# Output of a DFT surrogate for real and hypothetical materials (not calculations)

Q: What does ML-r2SCAN+rVV10 with HSE06 band edges give for Fdd2 Sr3As4(110) on C2/c CaGa4O7(20-1), fit 2?
A: The valence band offset E_v(Sr3As4) − E_v(CaGa4O7) is 3.23 eV.

Task: estimate the ML-DFT-HSE06 result for SnGe3W4Se4S8 (P3).
Answer: estimated band gap E_g 1.11 eV

Q: What does ML-HSE06+SOC give for the InGaAs (In fraction 0.25)/In0.1875Al0.8125As0.5P0.5 interface, pseudomorphic on AlAs(001) (remark: this method failed a lab check)?
A: The conduction band offset E_c(In0.1875Al0.8125As0.5P0.5) − E_c(In0.25Ga0.75As) is 0.32 eV.

Q: What does ML-r2SCAN+rVV10, quasi-harmonic to first order give for NaCdP (P4/nmm)?
A: The direction-averaged linear expansion coefficient α_L(300 K) computed with the r2SCAN functional is 22.0 ppm/K.

Q: What does ML-r2SCAN+rVV10 give for amorphous Ge31P10S59 (remark: a learned potential made the glass)?
A: The ρ is 2.87 g/cm^3.

Task: estimate the ML-DFT-HSE06 result for amorphous As55Si8Se20Te17 (remark: a learned potential made the glass).
Answer: estimated E_g (without band tails) 1.74 eV

Task: estimate the ML-r2SCAN+U result for V_O^{×} in CsFeGe2O6 (#88) (O-rich conditions).
Answer: formation enthalpy 3.35 eV

Task: estimate the ML-DFT-r2SCAN result for AgBiOF2 (#63).
Answer: m_h 2.52 m_0

Q: What does ML-DFT-r2SCAN give for ordered Ba0.5Sr0.5Au (#38)?
A: The formation energy is -0.79 eV per atom.

Task: estimate the ML-DFT-r2SCAN result for Mn2Si2As3P (#5).
Answer: Tr(κ_L)/3 of the isotopically pure material at 300 K (BTE, r2SCAN functional) 14.7 W/mK

Q: What does ML-DFT-r2SCAN give for NaLi2TiAgO4 (#7)?
A: The formation energy is -2.18 eV per atom.

Task: estimate the ML-DFT-r2SCAN result for a crystalline TaTiC2 gate on HfSiO4 (remark: a learned potential made the glass).
Answer: work per unit area to separate the interface without relaxation 1.09 J/m^2

Q: What does ML-r2SCAN with HSE06 band edges give for interstitial Zn in Ag2Zn3Cl8 (C2/m) (in the growth that favours it most) (remark: further charges may be stable)?
A: The energy of defect formation with the Fermi level at the gap centre is 2.28 eV.

Task: estimate the ML-DFT-r2SCAN result for ErH2 on a β-Ga2O3(100) substrate.
Answer: interface energy -4.10 J/m^2

Task: estimate the ML-DFT-r2SCAN result for Sr2Zn3F10 (C2/m) (at 300 K).
Answer: isotope-pure lattice thermal conductivity (LTC) 1.38 W/mK

Q: What does ML-DFT-r2SCAN give for Ca3Sc2Si3O12 garnet?
A: The total (electronic + ionic) dielectric constant is 10.7.

Task: estimate the ML-DFT-r2SCAN result for the (10-1) face of Y2MoO5(O2) (#4) (from the bulk band edges).
Answer: ionization energy 6.76 eV

Q: What does ML-r2SCAN+rVV10 give for a stack of two TlAgP2Cl6 monolayers (remark: this method failed a lab check)?
A: The reversible work of separation per unit interface area is 0.223 J/m^2.

Q: What does ML-r2SCAN+D4 give for the (001) surface of SnCoSe3 (C2/m)?
A: The E_surf is 0.13 J/m^2.

Task: estimate the ML-r2SCAN+rVV10 result for non-crystalline Mg2Si32Se66 (remark: a learned potential made the glass).
Answer: E 13.6 GPa

Q: What does an ML model of a dielectric-dependent hybrid+SOC give for the Ba0.5Ca0.5HfO3/NaNb0.75Sb0.25O3 interface, pseudomorphic on BaSnO3(001) (remark: this method failed a lab check)?
A: The valence band offset E_v(Ba0.5Ca0.5HfO3) − E_v(NaNb0.75Sb0.25O3) is -0.51 eV.

Q: What does ML-DFT-HSE06 give for a (011)-oriented NaHSeO4 surface (#14) (from the bulk band edges)?
A: The ionization energy is 9.06 eV.

Task: estimate the ML-r2SCAN+rVV10 with HSE06 band edges result for the Ir(001)/ScPO4(100) (zircon structure) interface.
Answer: n-type barrier height 2.71 eV

Q: What does ML-r2SCAN+rVV10 give for a stack of two TiAsS monolayers (remark: this method failed a lab check)?
A: The reversible work of separation per unit interface area is 0.436 J/m^2.

Task: estimate the ML-DFT-r2SCAN result for LaHPo (#187).
Answer: average electron effective mass 0.40 m_0

Task: estimate the ML-DFT-r2SCAN result for GdNiC2 (Amm2).
Answer: shear modulus G 103 GPa

Q: What does ML-r2SCAN+rVV10 give for Ag2SnTe2 (#15)?
A: The m_h is 0.255 m_0.

Q: What does ML-r2SCAN+rVV10 give for a (10-1)-oriented WAl2O6 surface (#12) (from the bulk band edges)?
A: The ionization energy is 7.93 eV.

Q: What does ML-r2SCAN+rVV10 with HSE06 band edges give for the Pd(001)/MgF2(101) (rutile structure) interface?
A: The n-type barrier height is 3.79 eV.

Q: What does ML-DFT-r2SCAN give for a-Co74Hf19Fe7 (remark: a learned potential made the glass)?
A: The E_form is -0.05 eV per atom.

Task: estimate the ML-DFT-r2SCAN result for La8C3O (#166).
Answer: formation energy -0.63 eV per atom

Q: What does ML-HSE06+SOC give for Al0.1875Ga0.8125As0.25P0.75/Zn0.75Mg0.25Se0.6875Te0.3125 on GaP(001) (remark: this method failed a lab check)?
A: The valence band offset E_v(Al0.1875Ga0.8125As0.25P0.75) − E_v(Zn0.75Mg0.25Se0.6875Te0.3125) is -0.12 eV.